Machine-learning estimates, not calculations

- tetragonal ZnIn2Te4(100) with a tetragonal AgInS2(101) overlayer: ML-r2SCAN+rVV10 work of separation 0.53 J m⁻²
- Cmm2 V2MoO8(010) on P-3m1 SrMg2As2(0001): ML-r2SCAN+rVV10 work of separation 1.33 J m⁻²
- tetragonal Mo3B2(110) with a cubic La(111) overlayer: ML-r2SCAN+rVV10 work of separation 3.65 J m⁻²
- orthorhombic Cu3Sn(021) with a trigonal TiTe2(0001) overlayer: ML-r2SCAN+rVV10 work of separation 0.68 J m⁻²
- tetragonal RbN3(100) with a tetragonal PdHg(101) overlayer: ML-r2SCAN+rVV10 (remark: this method failed a lab check: work of separation) work of separation 0.44 J m⁻²
- rhombohedral KLaS2(10-11) with a cubic Pt(111) overlayer: ML-r2SCAN+rVV10 (remark: this method failed a lab check: work of separation) work of separation 1.29 J m⁻²
- NiAl(110) in contact with B-terminated ScB2(0001): ML-r2SCAN+rVV10 (remark: this method has passed no lab check, and failed one on pairs that react) work of separation 4.06 J m⁻²
- P63/mmc Os(0001) on Pm-3m Pd3Sn(100): ML-r2SCAN+rVV10 work of separation 4.41 J m⁻²
- rhombohedral InF3(10-14) with an orthorhombic TiSi(110) overlayer: ML-r2SCAN+rVV10 (remark: this method failed a lab check: work of separation) work of separation 1.95 J m⁻²
- rhombohedral RbHoSe2(0001) with a trigonal SnS2(0001) overlayer: ML-r2SCAN+rVV10 work of separation 0.3 J m⁻²
- tetragonal Zr9S2(001) with a cubic V3Ge(100) overlayer: ML-r2SCAN+rVV10 work of separation 3.84 J m⁻²
- cubic V3Si(110) with a cubic Mo3Si(100) overlayer: ML-r2SCAN+rVV10 work of separation 5.4 J m⁻²
- cubic YbHg(100) with a hexagonal NbGe2(0001) overlayer: ML-r2SCAN+rVV10 work of separation 2.43 J m⁻²
- Pm-3n Mo3Ge(111) on Pnma Ca3SiO(110): ML-r2SCAN+rVV10 (remark: this method failed a lab check: work of separation) work of separation 1.99 J m⁻²
- Ir(001) on Sc2Si2O7(110) (thortveitite structure): ML-r2SCAN+rVV10 (remark: this method failed a lab check: a work of adhesion's change between two substrates) work of separation 1.18 J m⁻²
- hexagonal BN(0001) with a rhombohedral Ca2AsI(0001) overlayer: ML-r2SCAN+rVV10 work of separation 0.2 J m⁻²
- rhombohedral NiS(11-20) with a tetragonal Y2BiO2(001) overlayer: ML-r2SCAN+rVV10 work of separation 3.04 J m⁻²
- hexagonal Sc2O2S(0001) with a hexagonal ZrB2(0001) overlayer: ML-r2SCAN+rVV10 (remark: this method failed a lab check: work of separation) work of separation 2.07 J m⁻²
- tetragonal ZnSnP2(101) with a tetragonal BaTiO3(110) overlayer: ML-r2SCAN+rVV10 work of separation 0.85 J m⁻²
- P63/mmc NiSb(0001) on P63/mcm Hf5Si3(0001): ML-r2SCAN+rVV10 work of separation 4.1 J m⁻²
- R-3m Ge4As2Te7(0001) on F-43m ZnTe(111)A: ML-r2SCAN+rVV10 work of separation 0.3 J m⁻²
- rhombohedral AgInO2(01-12) with a tetragonal Nb4O5(100) overlayer: ML-r2SCAN+rVV10 (remark: this method failed a lab check: work of separation) work of separation 2.41 J m⁻²
- tetragonal ZrO2(001) with a cubic CaS(100) overlayer: ML-r2SCAN+rVV10 work of separation 0.56 J m⁻²
- Pm-3n Nb3Sn(111) on Fm-3m Ir(111): ML-r2SCAN+rVV10 work of separation 4.9 J m⁻²
- Fm-3m NbC(100) on Pn-3m Ag2O(100): ML-r2SCAN+rVV10 (remark: this method failed a lab check: work of separation) work of separation 2.48 J m⁻²
- orthorhombic Ir2Si(100) with a tetragonal Gd2BiO2(001) overlayer: ML-r2SCAN+rVV10 work of separation 3.54 J m⁻²
- hexagonal SrAgP(0001) with a hexagonal VB2(10-11) overlayer: ML-r2SCAN+rVV10 (remark: this method failed a lab check: work of separation) work of separation 1.69 J m⁻²
- Fm-3m Au(100) on Pm-3m TiRu(100): ML-r2SCAN+rVV10 work of separation 4.09 J m⁻²
- cubic PaAs(100) with a tetragonal TaP(001) overlayer: ML-r2SCAN+rVV10 work of separation 3.72 J m⁻²
- hexagonal NbB2(0001) with a hexagonal PtSn(10-10) overlayer: ML-r2SCAN+rVV10 work of separation 3.32 J m⁻²
- cubic NaCl(100) with a cubic MgAu(100) overlayer: ML-r2SCAN+rVV10 (remark: this method failed a lab check: work of separation) work of separation 0.34 J m⁻²
- tetragonal CuAlS2(103) with a cubic Mo3Ge(100) overlayer: ML-r2SCAN+rVV10 (remark: this method failed a lab check: work of separation) work of separation 2.27 J m⁻²